The numbers that follow are not calculations or measurements: all are machine-learned estimates of what the specified method would give. Some random noise has been added.

Result for the Zn_i defect at the interface of Y2In on SiGe (001) (remark: an idealized interface), ML-r²SCAN level, segregation energy: -2.4 eV.
The ML-r²SCAN functional places the interface segregation energy (referenced to the dopant inside the semiconductor, negative if the best interface site attracts it) for substitutional Zn on the Si site sitting between the Na (bcc) film and the Si (110) surface (remark: an idealized interface) at about -1.5 eV.
Next is an interstitial Mn atom at the V3Si/Ge (001) interface (remark: an idealized interface), where ML-r²SCAN puts the segregation energy at -3.89 eV.
When C substituting for Si in the interfacial region of V3Ge/SiGe (110) (remark: an idealized interface) is treated with ML-r²SCAN, the segregation energy (minimum dopant energy over interface sites minus its energy within the semiconductor) is -1.1 eV.
ML-r²SCAN predicts the minimum segregation energy (interface minus semiconductor interior, at the most favourable site) for the Ga-on-Ge substitution located at the Ge (110)/Ni3Ge boundary (remark: an idealized interface) to be -0.6 eV.
According to ML-r²SCAN, the interface segregation energy (lowest-energy interface site minus semiconductor bulk site) for a single Ga atom replacing Si at the plane of contact between NbGe2 and Si (111) (remark: an idealized interface) equals -1.1 eV.
For the Pt3In/Si (001) interface with Al substituting for Si (remark: an idealized interface), the interfacial dopant segregation energy at the ML-r²SCAN level of theory is -1.5 eV.
For a system consisting of an interface between a-Lu0.8Ti0.2O1.6 and Si (001) containing Ge occupying one Si site (remark: an idealized interface; a learned potential made the glass), the ML-r²SCAN interface segregation energy is about -0.1 eV.
Estimated dopant segregation energy (best interface site relative to the semiconductor interior, negative if the interface is preferred) for an interface between ErSi and Si (110) containing interstitial O (remark: an idealized interface) (ML-r²SCAN): about -2.2 eV.
